{"compound": "Sr3TcTeO7", "space_group": "P-42m", "system": "neutral strontium vacancy defect (VSr), under strontium-rich conditions", "method": "ML-r²SCAN+U", "E_form [eV]": 5.43}
{"compound": "Sr5Ge3 on GaN(000-1)", "method": "ML-r²SCAN", "interfacial energy [J/m²]": 1.06}
{"compound": "amorphous magnesium aluminum titanium oxide (Mg0.6Al0.33Ti0.07O1.235)", "method": "ML-r²SCAN", "remark": "a learned potential made the glass", "static dielectric constant": 10.3}
{"compound": "CdAg2ZrF8", "space_group": "I-4", "method": "ML-r²SCAN", "ε(0)": 13.9}
{"compound": "SmFe2Ga2", "space_group": "I4/mmm", "system": "(001) surface", "method": "ML-RPBE", "E_ad of H using RPBE [eV]": -0.29}
{"compound": "Fm-3m vanadium nitride (100) deposited on P4/nmm calcium hydride bromide (001)", "method": "ML-r²SCAN+rVV10", "remark": "this method failed a lab check", "interface separation energy [J/m²]": 0.36}
{"compound": "Zn on 3C-SiC(001)", "method": "ML-r²SCAN", "interfacial energy [J/m²]": 1.74}
{"compound": "SiGe(001) covered by YRh5", "method": "ML-r²SCAN with HSE06 band edges", "remark": "this method failed a lab check", "φ_Bn [eV]": 0.69}
{"compound": "Ba2Ru2O7", "space_group": "Ima2", "method": "ML-r²SCAN", "predicted electronic band gap [eV]": 0.53}
{"compound": "NbW3", "space_group": "Immm", "method": "ML-r²SCAN, quasi-harmonic to first order", "direction-averaged linear expansion coefficient α_L(300 K) computed with the r2SCAN functional [ppm/K]": 4.6}
{"compound": "Sr5Mn4O9", "space_group": "Cm", "system": "at a temperature of 300 K", "method": "ML-r²SCAN+U", "lattice thermal conductivity κ_l in the absence of isotopic disorder [W/m-K]": 2.31}
{"compound": "Sr2ScSb7P3", "space_group": "I-4m2", "method": "ML-r²SCAN", "electrical resistivity at 300 K [micro-ohm cm]": 55}
{"compound": "C6H4Cu2N2At2", "space_group": "Ama2", "method": "ML-r²SCAN and r²SCAN+rVV10", "ε(0)": 5.78}
{"compound": "Ca8Cl9O2F3", "space_group": "Pmmn", "method": "ML-r²SCAN and r²SCAN+rVV10", "high-frequency dielectric constant ε_∞": 2.84}
{"compound": "Ca2PdAl3", "space_group": "C2", "method": "ML-r²SCAN", "predicted electronic band gap [eV]": 0.00}
{"compound": "TlScS2", "space_group": "Pnma", "system": "(100) facet", "method": "ML-r²SCAN", "IP [eV]": 5.06}
{"compound": "film of P63mc aluminum nitride (11-20) on R-3m boron(10-11)", "method": "ML-r²SCAN+rVV10 with HSE06 band edges", "ΔE_v (AlN relative to B) [eV]": -2.98}
{"compound": "P-3m1 lanthanum oxide (0001) deposited on I4/mmm barium peroxide (001)", "method": "ML-r²SCAN+rVV10", "remark": "this method failed a lab check", "interface separation energy [J/m²]": 0.67}
{"compound": "Mg5ZnIn", "space_group": "P4/mmm", "method": "ML-r²SCAN", "formation energy per atom [eV per atom]": -0.04}
{"compound": "Zn4Os2Ru3W3", "space_group": "R3m", "method": "ML-r²SCAN", "shear elastic modulus [GPa]": 111}
{"compound": "beryllium(0001)/strontium fluoride (110)", "method": "ML-r²SCAN+rVV10", "remark": "this method failed a lab check", "work of interfacial separation per unit area [J/m²]": 0.45}
{"compound": "B7H7FO3S", "space_group": "P-1", "method": "ML-r²SCAN+rVV10", "B_0 [GPa]": 12.7}
{"compound": "Li2InAlSe4", "space_group": "I-4", "system": "(103) facet", "method": "ML-r²SCAN", "E_surf [J/m²]": 0.59}
{"compound": "GaAl7P8", "space_group": "F-43m", "system": "(100) facet, from the bulk band edges", "method": "ML-r²SCAN", "IP [eV]": 5.64}
{"compound": "beryllium telluride (110) covered by Zr3Au", "method": "ML-r²SCAN", "interfacial energy [J/m²]": 0.18}
{"compound": "Fe2Zn5Ga", "space_group": "Pbam", "system": "(201) facet", "method": "ML-RPBE", "E_ad of Cl using RPBE [eV]": -0.89}
{"compound": "La2Cu", "space_group": "Pnma", "system": "(001) facet", "method": "ML-r²SCAN", "work function Φ [eV]": 2.64}
{"compound": "MgTe/ZnTe on Hg0.25Zn0.75Te(001)", "method": "ML-HSE06 + SOC", "remark": "this method failed a lab check", "ΔE_v (MgTe relative to ZnTe) [eV]": -0.72}
{"compound": "Sb(0001) on HfSiO4(100) (zircon structure)", "method": "ML-r²SCAN+rVV10 with HSE06 band edges", "φ_Bn [eV]": 2.67}
{"compound": "amorphous Se-Ge-Ga (13 at.% Ge and 8 at.% Ga, balance Se)", "method": "ML-HSE06", "remark": "a learned potential made the glass", "predicted bandgap without tail states [eV]": 2.15}
{"compound": "ScMoN3", "space_group": "R3c", "system": "molybdenum antisite on the scandium site (MoSc)", "method": "ML-r²SCAN with HSE06 band edges", "remark": "further charges may be stable", "ε(+/0) − E_v [eV]": 2.17}
{"compound": "Zr2SiC", "space_group": "P63/mmc", "system": "(10-10) surface", "method": "ML-r²SCAN", "adsorption energy E_ads of C at the r2SCAN level [eV]": 1.72}